Surrogate-model predictions

When an extra, interstitial Cu atom beside Zn substituting for Hf in Hf0.5Zr0.5O2 in hafnia's polar orthorhombic form, with Hf and Zr in alternate (001) planes is calculated with ML-estimated HSE06 (remark: shallow levels aren't counted), the transition level above valence band (+2/+1) is 0.54 eV.
When N_Si + V_Si complex carrying total charge 0 in 3C-SiC is calculated with ML-predicted r2SCAN, the kinetic barrier to long-range diffusion is 5.9 eV.
When the -1 state of the As_O-V_O pair in Al2O3 (θ-phase) is calculated with ML-estimated r2SCAN, the energy barrier for diffusion (excluding formation) is 4.15 eV.
When a Cr atom at an interstitial site next to interstitial O in wurtzite GaN is calculated with surrogate HSE06, the association energy for Cr_i(+1) + O_i(-2) → Cr_i–O_i(-1) is 1.67 eV.